Crystal; Space group; Method; Plasma frequency [eV]
V5Fe4P4; I4/m; ML-r2SCAN meta-GGA; 1.95